Rough figures, taken from calculations and perturbed at random

formula, space group, case, functional, remark, result
alpha-Al2O3, R-3c, Ge on Al's site next to Ti on Al's site, approximate HSE06, -, transition level for -1/-2 relative to the VBM 7.46 eV
diamond cubic Si, Fd-3m, nearest-neighbour configuration of an extra Si atom between lattice sites and Bi substituting for Si, approximate HSE06, -, equilibrium binding energy at the conduction band's bottom 0.45 eV
monoclinic HfO2, -, substitutional F on the O sublattice next to N on the O site, approximate HSE06, -, pair binding energy at total charge +5 -0.73 eV
cubic BN, -, interstitial S atom [0], approximate r2SCAN, -, diffusion barrier (in all three dimensions) 4.81 eV
"Hf0.5Zr0.5O2 in hafnia's polar orthorhombic form, with Hf and Zr in alternate (001) planes", -, nitrogen atom occupying an oxygen site paired with strontium in place of one hafnium atom, approximate HSE06, -, E(-1/-3) − E_VBM 2.24 eV
wurtzite AlN, -, single S atom replacing N directly beside a single Li atom replacing Al, approximate HSE06, -, charge-neutral pair binding energy 5.58 eV
monoclinic ZrO2, -, single Ta atom replacing Zr directly beside Al occupying one Zr site, approximate HSE06, -, stabilization energy of the pair in Al_Zr(0) + Ta_Zr(+1) → Al_Zr–Ta_Zr(+1) -0.11 eV
cubic Y2O3, Ia-3, nearest-neighbor pair of a hydrogen atom at an interstitial site and a hydrogen interstitial, approximate HSE06, -, neutral complex dissociation energy 3.68 eV
zinc-blende ZnTe, -, interstitially diffusing O with charge 0, approximate HSE06, -, kinetic barrier to long-range diffusion (in all three dimensions) 1.04 eV
α-quartz SiO2, P3221, hafnium replacing a silicon atom paired with hafnium in place of one silicon atom, approximate HSE06, -, binding energy (attraction positive) for Hf_Si(-1) + Hf_Si(0) → Hf_Si–Hf_Si(-1) 0.49 eV
AlAs, F-43m, "diffusing Au interstitials carrying total charge +1, zinc-blende", approximate r2SCAN, -, migration barrier (in all three dimensions) 0.24 eV
rhombohedral LaAlO3, -, mobile interstitial Br in charge state +1, approximate r2SCAN, -, hopping barrier for long-range diffusion (in all three dimensions) 1.53 eV
InGaZnO4, P2/m, "Mg substituting for Zn paired with Sn on the In site, an ordered alloy", approximate HSE06, -, "binding energy, neutral complex from neutral partners -0.24 eV"
wurtzite BeO, P63mc, B occupying one Be site and a single Li atom replacing Be on neighbouring sites, approximate HSE06, some electrons of B_Be–Li_Be(-4) may be the host's own; B_Be–Li_Be(-4) may not be converged, transition level above valence band (-2/-4) 8.87 eV
HfSiO4, I41/amd, nearest-neighbor pair of Y on the Hf site and a La atom occupying a Hf site, approximate HSE06, -, binding energy (positive if they attract) (between neutral defects) -0.33 eV
hexagonal GaN, -, Ca on the Ga site paired with P at a N site, approximate HSE06, Ca_Ga–P_N can rearrange into a lower defect, binding energy (positive if they attract) (between neutral defects) -0.39 eV